ML estimates (not simulated directly)

When AgRbP₂S₆ in Fdd2 is calculated with ML-r²SCAN, the hole density of states mass is 5 m_e.